Values estimated by a neural network for materials that may not exist

With ML-r2SCAN, we obtain for hexagonal Ti₄InZn₂Se (P6̄m2) a maximum plasma frequency of 2.8 eV.
With ML-r2SCAN, we obtain for tetragonal NiPtMo₄ (P4/mmm) an average interband dielectric loss factor ε″ over the 800–2500 nm band of 63.
Calculations on triclinic La₂Al₁₂Ga₂C₃O₁₈ (P1̄) with ML-r2SCAN shifted to the HSE06 gap yield a limiting efficiency of a 0.5-micrometre-thick solar cell based on the direct absorption spectrum of 0 %.
With ML-HSE06, we obtain for a (111)-oriented triclinic BaLi₂SnTeSe₃ surface (P1) (from the bulk band edges) an E_vac − E_CBM of 3.2 eV.
Calculations on trigonal LiPbYCl₆ (P3̄1c) with ML-r2SCAN with spin–orbit coupling yield a conduction-band spin splitting of 0 meV.
Calculations on rhombohedral LaPd₄In₂Ga (R3̄m) with ML-r2SCAN yield a plasmonic quality factor −ε_1/ε_2 at 633 nm of 1.0.
Calculations on tetragonal CaY₂InN (P4/mmm) with ML-r2SCAN+rVV10 yield an elastic stiffness constant C12 of 36 GPa.
Calculations on triclinic C₂₃H₃₂O₆ (P1) with ML-r2SCAN+rVV10 yield an electron density-of-states effective mass of 9 mₑ.